{"compound": "Sc3ZnMn3", "space_group": "C2/m, #12", "method": "ML-r²SCAN", "reflectance (650 nm) [%]": 55}
{"compound": "Ca2LaAu9", "space_group": "P4/mmm, #123", "method": "ML-r²SCAN", "reflectance (650 nm) [%]": 73}
{"compound": "Cr12Cu3C8", "space_group": "P63/mcm, #193", "method": "ML-r²SCAN", "reflectance (650 nm) [%]": 56}
{"compound": "ScTaAu", "space_group": "P4/nmm, #129", "method": "ML-r²SCAN", "reflectance (650 nm) [%]": 52}
{"compound": "SrGa4Ge", "space_group": "Pmma, #51", "method": "ML-r²SCAN", "reflectance (650 nm) [%]": 66}
{"compound": "Zr2Ti2WC5", "space_group": "F222, #22", "method": "ML-r²SCAN", "reflectance (650 nm) [%]": 39}
{"compound": "SrCuP2", "space_group": "Fmm2, #42", "method": "ML-r²SCAN", "reflectance (650 nm) [%]": 34}
{"compound": "Dy4RhMg", "space_group": "F-43m, #216", "method": "ML-r²SCAN", "reflectance (650 nm) [%]": 52}
{"compound": "La2Ga17", "space_group": "P-6m2, #187", "method": "ML-r²SCAN", "reflectance (650 nm) [%]": 80}
{"compound": "Si2N", "space_group": "I41/amd", "method": "ML-r²SCAN", "reflectance (650 nm) [%]": 40}
{"compound": "ScPd3S4", "space_group": "Pm-3n", "method": "ML-r²SCAN", "reflectance (650 nm) [%]": 43}
{"compound": "La2Cu4Zn3In", "space_group": "P-4m2, #115", "method": "ML-r²SCAN", "reflectance (650 nm) [%]": 68}
{"compound": "La6Zr4Zn2Ag7Pd4", "space_group": "R-3m, #166", "method": "ML-r²SCAN", "reflectance (650 nm) [%]": 59}
{"compound": "CaMgPd2", "space_group": "P4/mmm, #123", "method": "ML-r²SCAN", "reflectance (650 nm) [%]": 71}
{"compound": "Pd2IrCu", "space_group": "Cmcm", "method": "ML-r²SCAN", "reflectance (650 nm) [%]": 73}
{"compound": "NaSc3S4", "space_group": "P63/mmc, #194", "method": "ML-r2SCAN+rVV10", "reflectance (650 nm) [%]": 30}